Surrogate-model predictions

With surrogate r²SCAN+rVV10, we obtain for Im-3m W(110) on P-4m2 AlInP2(001) [zincblende (100)] (remark: this method failed a lab check: work of separation) a work of separation W_sep of 2.8 J m⁻².
With surrogate r²SCAN+rVV10, we obtain for Be (0001) in contact with KCl (001) (remark: this method failed a lab check: a work of adhesion's change between two substrates) a work of separation W_sep of 0.3 J m⁻².
With surrogate r²SCAN+rVV10, we obtain for Rh₂P (110) on a Tl₂PtCl₆ (110) substrate (remark: this method failed a lab check: work of separation) a work of separation W_sep of 0.8 J m⁻².
With surrogate r²SCAN+rVV10, we obtain for NbB₂ (101̄1) on a Sr₂Ge (010) substrate (remark: this method failed a lab check: work of separation) a work of separation W_sep of 1.9 J m⁻².
Calculations on KDyS₂ (101̄4) on an InGaAs₂ (001) [zincblende (100)] substrate with surrogate r²SCAN+rVV10 yield a work of separation W_sep of 0.7 J m⁻².
Calculations on TeO₃ (0001) on a HfSe₂ (0001) substrate with surrogate r²SCAN+rVV10 yield a work of separation W_sep of 1.2 J m⁻².
Calculations on P42/mnm IrO2(100) on Fm-3m PbSe(110) with surrogate r²SCAN+rVV10 (remark: this method failed a lab check: work of separation) yield a work of separation W_sep of 1.9 J m⁻².
Calculations on MgPdF₆ (011̄2) on a TiO₂ (110) (P4₂/mnm) substrate with surrogate r²SCAN+rVV10 yield a work of separation W_sep of 0.3 J m⁻².
Calculations on Y₂BiO₂ (103) on a HfB₁₂ (100) substrate with surrogate r²SCAN+rVV10 yield a work of separation W_sep of 1.7 J m⁻².
With surrogate r²SCAN+rVV10, we obtain for P4/mmm TaRu(110) on P-6m2 WC(10-11) a work of separation W_sep of 5.4 J m⁻².
Calculations on Pr₂O₂Te (103) on a Gd₃Ga₅O₁₂ (110) substrate with surrogate r²SCAN+rVV10 yield a work of separation W_sep of 1.5 J m⁻².
With surrogate r²SCAN+rVV10, we obtain for CuAu (001) on a Zr₃O (112̄3) substrate a work of separation W_sep of 3.8 J m⁻².
With surrogate r²SCAN+rVV10, we obtain for CaSO₄ (100) on a Mg₂Ge (110) substrate a work of separation W_sep of 0.7 J m⁻².
Calculations on Cu₃Al (100) on a NiF₂ (100) substrate with surrogate r²SCAN+rVV10 (remark: this method failed a lab check: work of separation) yield a work of separation W_sep of 0.7 J m⁻².
Calculations on FeNi₃ (111) on a TiAl (101) substrate with surrogate r²SCAN+rVV10 yield a work of separation W_sep of 4.6 J m⁻².
With surrogate r²SCAN+rVV10, we obtain for NaO (101̄0) on an YF₃ (010) substrate a work of separation W_sep of 1.6 J m⁻².
With surrogate r²SCAN+rVV10, we obtain for CrB₄ (101) on a BaMg₂P₂ (0001) substrate (remark: this method failed a lab check: work of separation) a work of separation W_sep of 1.4 J m⁻².
With surrogate r²SCAN+rVV10, we obtain for LaGaO₃ (001) on a Li₂S (110) substrate a work of separation W_sep of 1.5 J m⁻².
Calculations on NiAl (111) on a SrMg₂Sb₂ (0001) substrate with surrogate r²SCAN+rVV10 (remark: this method failed a lab check: work of separation) yield a work of separation W_sep of 2 J m⁻².
With surrogate r²SCAN+rVV10, we obtain for ZnGa₂O₄ (100) on a SiC (100) (F4̄3m) substrate a work of separation W_sep of 5.4 J m⁻².
Calculations on Fm-3m LaP(100) on Fm-3m HoN(100) with surrogate r²SCAN+rVV10 yield a work of separation W_sep of 0.8 J m⁻².
Calculations on TiC (100) on a Sr (101̄0) substrate with surrogate r²SCAN+rVV10 yield a work of separation W_sep of 1.5 J m⁻².
With surrogate r²SCAN+rVV10, we obtain for LaPb₃ (100) on a NiSi₂ (110) substrate a work of separation W_sep of 1.8 J m⁻².
Calculations on P6/mmm AlB2(10-11) on Fm-3m Pt(110) with surrogate r²SCAN+rVV10 yield a work of separation W_sep of 4.6 J m⁻².
Calculations on CaF₂ (111) on a hexagonal ZnS (0001)A substrate with surrogate r²SCAN+rVV10 yield a work of separation W_sep of 0.3 J m⁻².
With surrogate r²SCAN+rVV10, we obtain for Cu (111) in contact with V₂C (110) (remark: this method has passed no lab check, and failed one on pairs that react) a work of separation W_sep of 3.4 J m⁻².
Calculations on I4/mcm Mo5Si3(101) on R-3m PdCoO2(0001) with surrogate r²SCAN+rVV10 yield a work of separation W_sep of 5.4 J m⁻².
With surrogate r²SCAN+rVV10, we obtain for ZrGe₂ (001) on a ZrB₁₂ (100) substrate a work of separation W_sep of 2.3 J m⁻².
With surrogate r²SCAN+rVV10, we obtain for I-4 Ni3P(100) on Pna21 BiInO3(010) (remark: this method failed a lab check: work of separation) a work of separation W_sep of 1.5 J m⁻².
With surrogate r²SCAN+rVV10, we obtain for β-W (111) on a BeS (111)A substrate (remark: this method failed a lab check: work of separation) a work of separation W_sep of 2.9 J m⁻².
Calculations on NiAl (110) on a Ta₂Ni (110) substrate with surrogate r²SCAN+rVV10 yield a work of separation W_sep of 4.2 J m⁻².
Calculations on Au (001) in contact with CaF₂ (110) with surrogate r²SCAN+rVV10 (remark: this method failed a lab check: a work of adhesion's change between two substrates) yield a work of separation W_sep of 0.5 J m⁻².